Surrogate-model predictions

ML-estimated HSE predicts that a vacancy–Cu defect pair (V_N–Cu_Ga) in hexagonal GaN has a binding energy Eb (neutral pair from neutral constituents, positive means attraction) of 4.16 eV.
surrogate HSE predicts that an I–I defect pair (I_N–I_N) in wurtzite AlN (space group P63mc) has a binding energy Eb ((I_N–I_N)^{2+} from I_N^{0} + I_N^{2+}, positive means attraction) of 0.21 eV.
estimated HSE predicts that a Ta–F defect pair (Ta_Ga–F_As) in zinc blende GaAs has a binding energy Eb ((F_As–Ta_Ga)^{0} from F_As^{0} + Ta_Ga^{0}, positive means attraction) of 1.36 eV.
ML-estimated r²SCAN predicts that interstitial N diffusion in zinc blende GaSb (space group F-43m) (singly positive) has a migration barrier of 0.73 eV.
ML-HSE gives N on O's site next to Re on Al's site in rhombohedral LaAlO3 (space group R-3c) (remark: shallow levels aren't counted) a (2+/+) defect level above the top of the valence band of 2.71 eV.
ML-estimated HSE predicts that a P–K defect pair (P_Ge–K_Ge) in α-Ge has a binding energy Eb ((K_Ge–P_Ge)^{2-} from K_Ge^{3-} + P_Ge^{+}, positive means attraction) of 1.51 eV.
ML-predicted HSE gives P on O's site next to interstitial K in α-quartz GeO2 (space group P3121) (remark: shallow levels aren't counted) a (3+/2+) defect level above the top of the valence band of 0.93 eV.
ML-estimated HSE predicts that a Na–Sr defect pair (Na_i–Sr_Al) in theta-Al2O3 (space group C2/m) (remark: shallow levels aren't counted) has a (2+/+) defect level above the top of the valence band of 0.32 eV.
ML-estimated HSE predicts that a Ca–As defect pair (Ca_Zn–As_Zn) in monoclinic InGaZnO4 (space group P2/m) (an ordered alloy) (remark: shallow levels aren't counted) has a (2+/+) defect level below the bottom of the conduction band of 1.18 eV.
estimated HSE gives a N–vacancy defect pair (N_i–V_Ga) in β-Ga2O3 (space group C2/m) a binding energy Eb ((V_Ga–N_i)^{2+} from V_Ga^{+} + N_i^{+}, positive means attraction) of 3.47 eV.
estimated HSE gives a Te–Mn defect pair (Te_F–Mn_Ca) in α-CaF2 a binding energy Eb ((Mn_Ca–Te_F)^{6+} from Mn_Ca^{2+} + Te_F^{4+}, positive means attraction) of -0.87 eV.
ML-predicted HSE predicts that Mn on Hf's site next to interstitial H in monoclinic HfO2 (space group P21/c) has a binding energy Eb (Fermi energy at mid-gap, positive means attraction) of 1.04 eV.
ML-estimated HSE predicts that a F–K defect pair (F_i–K_Si) in zinc blende SiGe (an ordered alloy) has a binding energy Eb (Fermi energy at the valence band edge, positive means attraction) of 0.8 eV.
ML-estimated HSE predicts that a Na–Mn defect pair (Na_i–Mn_i) in Si-I has a binding energy Eb ((Mn_i–Na_i)^{0} from Mn_i^{0} + Na_i^{+} + e⁻, positive means attraction) of 0.35 eV.
ML-predicted HSE gives a N–F defect pair (N_i–F_i) in zinc blende CdTe (space group F-43m) (remark: shallow levels aren't counted) a (0/-) defect level below the bottom of the conduction band of 0.59 eV.
ML-estimated r²SCAN gives P migration by the interstitial mechanism in SiC (space group F-43m) (3C, charge 0) a migration barrier of 1.6 eV.
ML-HSE gives an I–Ge defect pair (I_O–Ge_Si) in low quartz (SiO2) a binding energy Eb ((Ge_Si–I_O)^{2+} from Ge_Si^{0} + I_O^{2+}, positive means attraction) of 0.55 eV.
surrogate HSE predicts that a Mg–Ag defect pair (Mg_Zr–Ag_Zr) in monoclinic ZrO2 (space group P21/c) (remark: shallow levels aren't counted) has a (-/3-) defect level above the top of the valence band of 1.71 eV.
surrogate HSE gives a Ti–In defect pair (Ti_Zn–In_Zn) in wurtzite ZnO a binding energy Eb (neutral pair from neutral constituents, positive means attraction) of -0.26 eV.
estimated HSE gives N on O's site next to Y on Hf's site in HfZrO4 (space group Pc) (an ordered alloy) a binding energy Eb (neutral pair from neutral constituents, positive means attraction) of 1.51 eV.
ML-HSE predicts that S on C's site next to interstitial N in C (space group Fd-3m) has a binding energy Eb ((S_C–N_i)^{0} from S_C^{+} + N_i^{-}, positive means attraction) of 3.22 eV.
surrogate HSE predicts that Na on B's site next to Nb on B's site in h-BN (space group P63/mmc) (remark: shallow levels aren't counted) has a (-/2-) defect level above the top of the valence band of 4.33 eV.
ML-predicted HSE predicts that V_Zn-mediated Sr_Zn diffusion in zinc blende ZnTe (space group F-43m) (doubly negative) has a migration barrier of 1.66 eV.
ML-estimated HSE predicts that a Zr–Sn defect pair (Zr_Zn–Sn_Zn) in zinc blende ZnS (space group F-43m) (remark: shallow levels aren't counted) has a (4+/2+) defect level above the top of the valence band of 0.97 eV.
surrogate HSE predicts that a Ni–N defect pair (Ni_i–N_S) in 2H-MoS2 (remark: shallow levels aren't counted) has a (+/0) defect level above the top of the valence band of 0.08 eV.
ML-r²SCAN predicts that I migration by the interstitial mechanism in TiO2 (space group P42/mnm) (rutile, charge +1) has a migration barrier of 1.09 eV.
surrogate HSE predicts that a H–Cl defect pair (H_i–Cl_i) in periclase (MgO) (remark: shallow levels aren't counted) has a (+/0) defect level above the top of the valence band of 3.46 eV.
ML-predicted HSE gives a Fe–Mg defect pair (Fe_i–Mg_Si) in beta-Si3N4 (remark: shallow levels aren't counted) a (0/-) defect level above the top of the valence band of 1.98 eV.
ML-HSE gives a Na–Fe defect pair (Na_i–Fe_i) in cubic Sc2O3 (space group Ia-3) a binding energy Eb (Fermi energy at the conduction band edge, positive means attraction) of 0.54 eV.
ML-predicted HSE gives a H–Fe defect pair (H_i–Fe_i) in C-type Y2O3 a binding energy Eb ((Fe_i–H_i)^{4+} from Fe_i^{3+} + H_i^{+}, positive means attraction) of -0.88 eV.
ML-estimated HSE predicts that a N–Lu defect pair (N_i–Lu_Zn) in zinc blende ZnSe (space group F-43m) has a binding energy Eb ((Lu_Zn–N_i)^{0} from Lu_Zn^{+} + N_i^{-}, positive means attraction) of 0.86 eV.
ML-estimated HSE predicts that a Zr–Cd defect pair (Zr_Hf–Cd_Hf) in hafnon (HfSiO4) has a binding energy Eb ((Cd_Hf–Zr_Hf)^{+} from Cd_Hf^{+} + Zr_Hf^{0}, positive means attraction) of 0.03 eV.